Estimates, from a fitted model

# ML-estimated band gap [eV]; ML-estimated formation enthalpy [eV/atom]; ML-estimated modulus of compression [GPa]; ML-estimated thermal conductivity k [W/(m K)]; ML-estimated Debye θ [K]
CsLiCdBr4 = 4.4 -1.61 11.5 0.50 121
K₀.₃Na₀.₇S = 2.2 -1.06 23.1 1.15 276
BaReH₈.₅₅F₀.₄₅ (P6₃/mmc) = 3.8 -0.36 26.0 1.84 272
CuBiSBr₂ = 1.1 -0.55 34.3 0.73 173
NaMgVO₄ = 3.5 -2.63 83 3.53 550
As₂S₀.₀₃Se₂.₉₇ = 1.9 -0.17 18.2 1.20 180
NaHoTl₂Br₆ = 3.6 -1.60 16.7 0.355 123
Ga7AlP8 = 2.3 -0.55 87 26.9 444
Fe₀.₆₃Os₀.₃₇As₂ = 0.34 -0.28 140 8.8 461
NaIn₁.₃₂W₀.₆₈S₆ = 2.2 -0.65 22.9 1.18 206
Rb₃Ta₂AsSe₁₁ = 1.5 -0.80 18.2 0.61 151
Ag8C2N4O3 = 2.1 0.04 49.2 1.24 158
CeTl₂Sb₂S₇ = 1.5 -0.71 28.1 0.57 185
BaTb6Sb2V2O20 = 3.0 -3.13 128 1.64 412
ZnIn4As4Se (R3m) = 0.65 -0.39 58 5.3 240
Bi1.4As0.6Te3 = 0.22 -0.13 37.4 1.06 163
La₀.₄₁Y₀.₅₉H₃ = 2.3 -0.62 73 3.81 452
Bi₄BrF₃O₄ = 3.2 -1.73 68 0.94 209
Sn₀.₉₄Ge₀.₀₆H₁₂C₂I₄N₆ = 2.4 -0.22 10.9 1.19 180
CrTiS₃ = 0.27 -1.26 65 2.18 393
NaP3F10 = 7.6 -2.62 11.1 1.41 219
KIn₄.₅Bi₀.₅S₆ = 1.9 -0.80 34.3 0.94 203
Be₀.₉Hg₀.₁Te = 2.2 -0.42 59 6.9 281
AgAl₀.₈Ga₀.₂Te₂ = 2.0 -0.41 43.1 0.88 184